This document contains no calculations or measurements, only machine-learned estimates of what each named method would give. Some random noise has been added.

Applied to the N interstitial held at a single Ge3V defect in Si, ML-estimated HSE06 gives the trap binding energy (last interstitial only, all species neutral, positive if trapped) as about 3.8 eV.
Q: What is the ML-estimated HSE06 binding energy (positive if they attract) (between neutral defects) for the B_i–Zr_i pair in Si? A: about 1.83 eV.
For Ag on Si's site next to C on Si's site in zinc-blende SiGe (F-43m, an ordered alloy), the binding energy (positive means attraction) for neutral pair from neutral constituents expected from ML-estimated HSE06 is 0.1 eV.
Within the ML-estimated HSE06 approximation, the complex binding energy (neutral pair from neutral constituents, > 0 is attractive) for B on Si's site next to interstitial Pd in zinc-blende SiGe (F-43m, an ordered alloy) takes the value 1.04 eV.
The complex binding energy (neutral pair from neutral constituents, positive if bound) for interstitial Cu next to substitutional La (Cu_{i}–La_{Ge}) in Ge, according to ML-estimated HSE06, is 1.9 eV.
For a Fe–As defect pair (Fe_Si–As_Ge) in zinc-blende Si0.5Ge0.5 (ordered alloy phase), the binding energy of the complex for neutral defects (> 0 is attractive) expected from ML-estimated HSE06 is 2.0 eV.
The ML-estimated HSE06 binding energy of the added interstitial for interstitial Na trapped by the vacancy-centred In3V cluster in silicon (Si) (remark: all defects neutral) is about 1.07 eV.
In the case of the hafnium–tellurium complex (Hf_{Ge}–Te_{Ge}) in Ge, the complex binding energy (positive = bound) for neutral pair from neutral constituents from ML-estimated HSE06 is about 1.1 eV.
